Surrogate-model predictions

LiI(100)/La2O2Se(0001) was studied in surrogate r²SCAN+rVV10, where its W_sep equals 0.5 J/m^2. Within surrogate r²SCAN+rVV10, R-3m KPrTe2(0001) on P63/m PrBr3(10-10) is found to have a W_sep of 0.3 J/m^2. P6/mmm CoSn(0001) on P6322 Ni3N(0001) was studied in surrogate r²SCAN+rVV10, where its W_sep equals 4.4 J/m^2. TiCoSb(110)/BaSnO3(110) was studied in surrogate r²SCAN+rVV10, where its W_sep equals 2.5 J/m^2. Within surrogate r²SCAN+rVV10, NiGe(001)/BeO(10-10) (remark: this method failed a lab check: work of separation) is found to have a W_sep of 0.6 J/m^2. tetragonal BaTiO3(100)/AgBr(100) was studied in surrogate r²SCAN+rVV10, where its W_sep equals 1 J/m^2. Within surrogate r²SCAN+rVV10, monoclinic Al2O3(100)/Li2S(110) is found to have a W_sep of 0.7 J/m^2. Within surrogate r²SCAN+rVV10, TaSb2(10-1)/Pt6Si5(001) is found to have a W_sep of 1.8 J/m^2. Within surrogate r²SCAN+rVV10, RhSi(100)/NiSi2(111) is found to have a W_sep of 2.4 J/m^2. cubic TaN(100)/NbAu2(10-10) was studied in surrogate r²SCAN+rVV10, where its W_sep equals 3.2 J/m^2. Ti2N(111)/Cu3Al(100) was studied in surrogate r²SCAN+rVV10, where its W_sep equals 3.3 J/m^2. Within surrogate r²SCAN+rVV10, LaTe(100)/Pt2Si(100) is found to have a W_sep of 2.1 J/m^2.